Crystal, Symmetry, Case, Theory, Remark, Result
BaNbO2N, P1, -, ML-DFT-r2SCAN, -, conduction-band effective mass 0.8 m₀
tetragonal IrO2(100) on a cubic BaNbO3(100) substrate, -, -, ML-r2SCAN+rVV10, this method failed a lab check, work of separation per unit area 3.3 J m-2
Fe4 O9 P2, No. 14, -, ML-r2SCAN+U, without LO-TO splitting, top zone-centre optical mode 1151 cm⁻¹
"ZrO2–HfO2–Al2O3 glass (59.7 mol% ZrO2, 35.6 mol% HfO2, 4.7 mol% Al2O3)", -, -, ML-r2SCAN with HSE06's shift, a learned potential made the glass; this method failed a lab check, predicted Tauc bandgap E_g 5.2 eV
Al1 O3 Tl1, No. 160, -, ML-DFT-HSE06, -, ion-clamped dielectric constant 4.8
Bi3 In3 La2, No. 47, -, ML-r2SCAN+rVV10, -, plasma energy 5.5 eV
H19 Li10 Y1 Zn3(001) slab, No. 10, -, ML-DFT-r2SCAN, -, E_surf 0.3 J m-2
Ca1 In2 Ir2, No. 2, -, ML-DFT-r2SCAN, -, predicted E_g 0.0 eV
O6 W1 Y2, No. 19, Ta replacing W, ML-DD-RSH-CAM, further charges may be stable, transition level ε(0/-) measured from the VBM 2.2 eV
Pt1 Se4 W1(001) slab, No. 58, from the bulk band edges, ML-r2SCAN+rVV10, -, ionization energy 5.2 eV
Fe1 In1 Mg3 N4, No. 20, -, ML-DFT-r2SCAN, -, "Tr(κ_L)/3 of the isotopically pure material at 300 K (BTE, r2SCAN functional) 13 W m-1 K-1"
B6 F3 O12 Sc1 Y2, No. 25, O antisite on the F site, ML-DFT-HSE06, further charges may be stable, transition level ε(0/-) measured from the VBM 1.9 eV
orthorhombic OsSb2(110) deposited on cubic AlAs(100), -, -, ML-r2SCAN+rVV10 with HSE06 band edges, -, barrier height for holes going from OsSb2 to AlAs 0.2 eV
PbZrO3/La0.5Y0.5ScO3 heterojunction on a (001) SrTiO3 substrate, -, -, an ML model of a dielectric-dependent hybrid + spin-orbit coupling, this method failed a lab check, barrier height for electrons going from PbZrO3 to La0.5Y0.5ScO3 2.3 eV
In1 Sc1 Zn2, No. 216, "In–Sc antisite pair, charge: 0", ML-DFT-r2SCAN, -, formation energy of a close antisite pair 1.2 eV
Au2 P2 Sr1, No. 139, -, ML-DFT-r2SCAN, without LO-TO splitting, top zone-centre optical mode 352 cm⁻¹